A fitted model's guesses for possibly hypothetical materials (not simulated directly)

When Fr₃K₉Cd₈Pt₄O₂₄(102̄) in P1̄ is calculated with ML-DFT-r2SCAN, the work function Φ is 3.7 eV.